compound & theory & remark & ideal work of separation (W$_{sep}$) [J m-2] \\
\hline
Mo$_3$Al$_2$C(100)/tin selenide (010) (Cmcm) interface & ML-r2SCAN+rVV10 & this method failed a lab check & 1.78 \\
iridium(111)/GST(0001) interface & ML-r2SCAN+rVV10 & this method failed a lab check & 1.68 \\